Estimated by a model fitted to DFT

With surrogate r2SCAN+rVV10, we obtain for Pm-3m ErMg(110) on P-3m1 Ta2C(0001) an ideal work of separation of 3.27 J/m². Calculations on P21/m Ta2Se3(10-1) on I4/mmm Ba2HfS4(001) with surrogate r2SCAN+rVV10 (remark: this method failed a lab check: work of separation) yield an ideal work of separation of 0.41 J/m². With surrogate r2SCAN+rVV10, we obtain for I4/mcm W5Si3(110) on Pmmn Cu3Al(100) an ideal work of separation of 3.67 J/m². With surrogate r2SCAN+rVV10, we obtain for the caesium chloride-type RuSi(110)–Sc(0001) interface (remark: this method has passed no lab check, and failed one on pairs that react) an ideal work of separation of 3.64 J/m². Calculations on SiO2(100) [I-42d] with a tetragonal CaMoO4(001) overlayer with surrogate r2SCAN+rVV10 yield an ideal work of separation of 1.68 J/m². With surrogate r2SCAN+rVV10, we obtain for cubic YZn(100) with an orthorhombic PdGe(101) overlayer an ideal work of separation of 3.12 J/m². With surrogate r2SCAN+rVV10, we obtain for hexagonal Tm(10-10) with an orthorhombic HfSi2(021) overlayer an ideal work of separation of 3.31 J/m². Calculations on hexagonal LaGa2(10-11) with a full-Heusler Co2FeAl(100) overlayer with surrogate r2SCAN+rVV10 yield an ideal work of separation of 3.32 J/m². Calculations on cubic ZnS(110) with a trigonal Ag2F(10-10) overlayer with surrogate r2SCAN+rVV10 (remark: this method failed a lab check: work of separation) yield an ideal work of separation of 0.86 J/m². Calculations on Fd-3m PrPt2(111) on Pm-3m SrHg(111) with surrogate r2SCAN+rVV10 yield an ideal work of separation of 2.64 J/m². With surrogate r2SCAN+rVV10, we obtain for the Ti-terminated 211 MAX-type Ti2SC(0001)–Pd(111) interface (remark: this method has passed no lab check, and failed one on pairs that react) an ideal work of separation of 5.46 J/m². Calculations on cubic HfRu(110) with an orthorhombic CrB(021) overlayer with surrogate r2SCAN+rVV10 yield an ideal work of separation of 5.08 J/m². Calculations on hexagonal LaCu2(0001) with a cubic YB6(111) overlayer with surrogate r2SCAN+rVV10 yield an ideal work of separation of 2.21 J/m². Calculations on cubic ZnS(110) with a rhombohedral Bi2Te2Se(0001) overlayer with surrogate r2SCAN+rVV10 yield an ideal work of separation of 0.26 J/m². Calculations on the pseudobrookite-type Ta3N5(110)–CuZn(110) interface with surrogate r2SCAN+rVV10 (remark: this method failed its lab check) yield an ideal work of separation of 1.19 J/m². Calculations on tetragonal CdSnAs2(110) with a face-centered cubic Pt(110) overlayer with surrogate r2SCAN+rVV10 (remark: this method failed a lab check: work of separation) yield an ideal work of separation of 2.99 J/m².